crystal & symmetry & system & functional & remark & result \\
\hline
magnesium telluride & P63/mmc & Li at an interstitial site (Li_{i}), at the allowed chemical potentials that minimize its formation energy & ML-r2SCAN+rVV10 with HSE06 band edges & further charges may be stable & defect formation energy E^f for a mid-gap Fermi level 0.04 eV \\
Hf3O3N2 & Cmcm & Ta on Hf's site & an ML model of the study of a defect (r2SCAN, against HSE06's band edges) & further charges may be stable & defect formation energy at mid-gap under the most favorable growth conditions 0.81 eV \\
BaGeO3 & C2221 & interstitial Ba, in the growth that favours it most & ML-r2SCAN with HSE06 band edges & further charges may be stable & defect formation energy E^f for a mid-gap Fermi level 2.14 eV \\
GaAlP2 (gallium aluminum phosphide) & P-4m2 & H at an interstitial site (H_{i}), at the allowed chemical potentials that minimize its formation energy & ML-r2SCAN with HSE06 band edges & further charges may be stable & defect formation energy E^f for a mid-gap Fermi level 2.11 eV \\